Estimates for ideal, clean interfaces

R32 Ni3S2(10-11) on Pnma PtSi(011) was studied in ML-estimated r2SCAN+rVV10, where its work of separation equals 1.55 J/m².
Within ML-estimated r2SCAN+rVV10, a Pt₂Te₃(0001)/Sr₃SiO(100) stack (remark: this method failed a lab check: work of separation) is found to have a work of separation of 0.91 J/m².
Pm-3m TaIr3(111) on Fm-3m Pt(100) was studied in ML-estimated r2SCAN+rVV10, where its work of separation equals 5.06 J/m².
a PdTe(101̄1)/HfTe₅(010) stack was studied in ML-estimated r2SCAN+rVV10, where its work of separation equals 0.55 J/m².
a BiTi₈O₇(010)/BiOCl(001) stack was studied in ML-estimated r2SCAN+rVV10 (remark: this method failed a lab check: work of separation), where its work of separation equals 0.59 J/m².
a MgB₂(101̄1)/LaSe(100) stack was studied in ML-estimated r2SCAN+rVV10, where its work of separation equals 1.29 J/m².
a ScGe(111)/Ca(110) stack was studied in ML-estimated r2SCAN+rVV10, where its work of separation equals 1.33 J/m².
a ZnSb(010)/NiO(100) stack was studied in ML-estimated r2SCAN+rVV10, where its work of separation equals 0.66 J/m².